Machine-learning estimates, not calculations

Mo(110) on YF<sub>3</sub>(010) / surrogate r²SCAN+rVV10 (remark: this method failed a lab check: work of separation) / work of separation: 0.7 J/m²
Pm-3m ZrRh3(110) on Pna21 CdP2(100) / surrogate r²SCAN+rVV10 (remark: this method failed a lab check: work of separation) / work of separation: 2.9 J/m²
P63/mmc Re(0001) on Fddd TiSi2(111) / surrogate r²SCAN+rVV10 / work of separation: 4 J/m²
TiC(100) on InGaP<sub>2</sub>(001) [zincblende (100)] / surrogate r²SCAN+rVV10 (remark: this method failed a lab check: work of separation) / work of separation: 1.2 J/m²
Fm-3m SrCl2(111) on R-3c CaCO3(0001) / surrogate r²SCAN+rVV10 / work of separation: 0.8 J/m²
NaTmS<sub>2</sub>(0001) on MgSe(100) / surrogate r²SCAN+rVV10 / work of separation: 0.3 J/m²
ZrGe(110) on Pt<sub>2</sub>Si(112) / surrogate r²SCAN+rVV10 / work of separation: 3.1 J/m²
A15 W(110) on TaN(10-10) (P-62m) / surrogate r²SCAN+rVV10 / work of separation: 4.9 J/m²
I4/mmm Ba2ZnN2(101) on P42/mnm NiF2(110) / surrogate r²SCAN+rVV10 / work of separation: 0.6 J/m²
Pm-3n V3Si(111) on Im-3m Li(110) / surrogate r²SCAN+rVV10 / work of separation: 2 J/m²
Pd<sub>4</sub>S(100) on Ta<sub>3</sub>N<sub>5</sub>(001) / surrogate r²SCAN+rVV10 (remark: this method failed a lab check: work of separation) / work of separation: 2.4 J/m²
LaMg<sub>3</sub>(111) on CdTe(111)A / surrogate r²SCAN+rVV10 (remark: this method failed a lab check: work of separation) / work of separation: 1.6 J/m²
Pt<sub>2</sub>Si(112) on CoF<sub>2</sub>(100) / surrogate r²SCAN+rVV10 (remark: this method failed a lab check: work of separation) / work of separation: 0.6 J/m²
Ba<sub>2</sub>CaWO<sub>6</sub>(001) on CsCl(110) / surrogate r²SCAN+rVV10 / work of separation: 0.5 J/m²
Fm-3m HfN(100) on P21/c Co2Al9(001) / surrogate r²SCAN+rVV10 / work of separation: 2.7 J/m²
FeB(110) on PdCoO<sub>2</sub>(0001) / surrogate r²SCAN+rVV10 / work of separation: 4.4 J/m²
Nb(110) on Ta<sub>2</sub>C(01-11) / surrogate r²SCAN+rVV10 / work of separation: 4.3 J/m²
P42/mnm TaO2(100) on Ibam V6Si5(010) / surrogate r²SCAN+rVV10 / work of separation: 2.2 J/m²
Zr<sub>3</sub>Te(101) on TaN(10-11) (P-6m2) / surrogate r²SCAN+rVV10 / work of separation: 3.3 J/m²
cubic CsPbBr<sub>3</sub>(110) on SrBiO<sub>3</sub>(010) / surrogate r²SCAN+rVV10 / work of separation: 0.8 J/m²
P63/mmc AgCoO2(0001) on R-3c RhF3(0001) / surrogate r²SCAN+rVV10 / work of separation: 2.4 J/m²
BaPd(010) on CuAl<sub>2</sub>(110) / surrogate r²SCAN+rVV10 / work of separation: 1.6 J/m²
tetragonal MoO<sub>2</sub>(001) on NbIr(101) / surrogate r²SCAN+rVV10 / work of separation: 3.2 J/m²
NbC(100) on Co<sub>2</sub>FeAl(100) / surrogate r²SCAN+rVV10 / work of separation: 3.2 J/m²